Surrogate-model predictions for materials that may not exist (not first-principles results):

ML-DFT (r2SCAN) predicts that Se5Ag2Sn in I4/mcm has a cohesive energy with spin-orbit coupling of 2.80 eV/atom.
ML-DFT (r2SCAN) gives V2Pt9Zn in P1 a resistivity times mean free path of 16.4 ×10⁻¹⁶ Ω m².
ML-r2SCAN+U predicts that Ni2ScPO6 in R3 has a distance to the next conduction band of its spin of 0.05 eV.
ML-r2SCAN + SOC gives sodium hexafluorohafnate(IV) in P42/mnm a conduction spin splitting coefficient α of 0.0000 eV Å.